Compound	Space group	Theory	Plasma frequency [eV]
Na-Mg-Pt compound Na$_{2}$MgPt$_{3}$	P6$_{3}$/mmc	ML-DFT (r2SCAN)	4.37